Surrogate-model predictions for known or invented materials.

ML-r2SCAN+rVV10 predicts that K7Bi3O2 in I4/mmm has an enthalpy of formation of -0.93 eV atom⁻¹.